Surrogate-model predictions

Fd-3m LaRh2(111) on Pm-3m Fe4N(111) / ML-estimated r²SCAN+rVV10 / work of separation: 3.1 J/m²
I41md NbAs(001) on I-43d Cu15Si4(100) / ML-estimated r²SCAN+rVV10 / work of separation: 4 J/m²
Hf₅Al₃N(10-10) [P6₃/mcm] on a LiC(101) [Immm] substrate / ML-estimated r²SCAN+rVV10 (remark: this method failed a lab check: work of separation) / work of separation: 1.2 J/m²
InP(111)B [F-43m] on a CdBr₂(0001) [P6₃mc] [4H polytype] substrate / ML-estimated r²SCAN+rVV10 / work of separation: 0.2 J/m²
Pnma Ni2Si(001) on Fm-3m Ag(110) / ML-estimated r²SCAN+rVV10 / work of separation: 2.6 J/m²
Ta₅B₆(010) [Cmmm] on a ThN(100) [Fm-3m] substrate / ML-estimated r²SCAN+rVV10 / work of separation: 3.1 J/m²
In(001) [I4/mmm] on a LaNbO₄(110) [C2/c] substrate / ML-estimated r²SCAN+rVV10 (remark: this method failed a lab check: work of separation) / work of separation: 0.6 J/m²
LaNi₂(110) [Fd-3m] on a ZrO₂(110) [Fm-3m] substrate / ML-estimated r²SCAN+rVV10 (remark: this method failed a lab check: work of separation) / work of separation: 2 J/m²
LuPd(110) [Pm-3m] on a Co(10-11) [P6₃/mmc] substrate / ML-estimated r²SCAN+rVV10 / work of separation: 3.1 J/m²
Ta₂C(01-11) [P-3m1] on a Cu₃NbS₄(110) [P-43m] substrate / ML-estimated r²SCAN+rVV10 (remark: this method failed a lab check: work of separation) / work of separation: 1.8 J/m²
BaS(100) [Fm-3m] on a CuInTe₂(110) [I-42d] substrate / ML-estimated r²SCAN+rVV10 / work of separation: 0.4 J/m²
Pd₄Se(110) [P-42₁c] on a SrMg₂Bi₂(10-11) [P-3m1] substrate / ML-estimated r²SCAN+rVV10 (remark: this method failed a lab check: work of separation) / work of separation: 2.1 J/m²
Cr₃C₂(001) [Pnma] on a CoSi₂(111) [Fm-3m] substrate / ML-estimated r²SCAN+rVV10 / work of separation: 3.9 J/m²
SrPd₂(100) [Fd-3m] on a MoSi₂(110) [I4/mmm] substrate / ML-estimated r²SCAN+rVV10 / work of separation: 2.7 J/m²
NdSe(100) [Fm-3m] on an Ag₂F(01-11) [P-3m1] substrate / ML-estimated r²SCAN+rVV10 / work of separation: 1.9 J/m²
Pb(111) [Fm-3m] on a LaMg₃(110) [Fm-3m] substrate / ML-estimated r²SCAN+rVV10 / work of separation: 1.5 J/m²